{"compound": "a-Ti–Te–O (22.3 at.% Ti, 11 at.% Te and 66.7 at.% O)", "method": "ML-r²SCAN+rVV10", "remark": "a learned potential made the glass", "per-atom formation energy [eV/atom]": -2.55}
{"compound": "a-Nb–Hf–O (26.6 at.% Nb, 2.3 at.% Hf and 71.1 at.% O)", "method": "ML-r²SCAN+rVV10", "remark": "a learned potential made the glass", "per-atom formation energy [eV/atom]": -2.91}
{"compound": "amorphous Mo62Si38", "method": "ML-DFT (r2SCAN)", "remark": "a learned potential made the glass", "per-atom formation energy [eV/atom]": -0.11}
{"compound": "amorphous Ti58H33N9 at 2.355 g/cm³", "method": "ML-r²SCAN+rVV10", "remark": "a learned potential made the glass", "per-atom formation energy [eV/atom]": -0.47}
{"compound": "a-MoGeSi (atomic ratio Mo:Ge:Si = 56:11:33)", "method": "ML-DFT (r2SCAN)", "remark": "a learned potential made the glass", "per-atom formation energy [eV/atom]": -0.06}
{"compound": "a-Mg–Al–Zr–O (28 at.% Mg, 14.9 at.% Al, 2.3 at.% Zr and 54.9 at.% O)", "method": "ML-r²SCAN+rVV10", "remark": "a learned potential made the glass", "per-atom formation energy [eV/atom]": -3.06}
{"compound": "CoTaNi amorphous alloy (atomic ratio Co:Ta:Ni = 67:21:12)", "method": "ML-DFT (r2SCAN)", "remark": "a learned potential made the glass", "per-atom formation energy [eV/atom]": 0.04}
{"compound": "amorphous C84B5Si3N8 at 3.133 g/cm³", "method": "ML-r²SCAN+rVV10", "remark": "a learned potential made the glass", "per-atom formation energy [eV/atom]": 0.49}